Properties predicted by machine learning for known or invented materials (not calculations):

When WPa4Pb7F44 in P1, no. 1 is calculated with ML-r²SCAN, the bulk modulus B0 is 21.0 GPa.